Estimates, from a fitted model

ML-estimated volume per atom [Å³]
NaFeSe2O6, 13.81
Sr2NdNbO6, 14.60
EuSi6N9, 11.25
K3Zn6Ag4BiSe11, 25.0
Li3NdPr2O6 (P21/c), 12.93
H17Sb17O2, 19.43
LaCd3CNCl2, 20.9
Hf2SeN2 (I4/mmm), 15.01
Li2Co2H4NF7, 9.78
Zr3OC, 14.87
K2BiPSO8, 14.75
Nd0.78Gd0.22AlO3, 10.74
Zr5S5Cl, 19.47
Hf0.3Co0.7AgF5, 14.25
Na0.1401Rb0.3269K0.467Li0.066NbO3, 13.63
CdCoS2O6, 13.21
DyGeIr, 18.49
AlCo2NbO6, 10.23
SrY2HfSiO8, 13.32
CsCrH5C2P2O6 (P21/c), 12.94
CaCu9Si4, 13.31
HfP (hafnium phosphide), 17.66
Li4Cd2Si3O10, 11.07
TiH10O5F4, 8.87